{"compound": "amorphous B54Ir46", "method": "ML-r2SCAN meta-GGA", "remark": "a learned potential made the glass", "density (d) [g/cm3]": 13.8}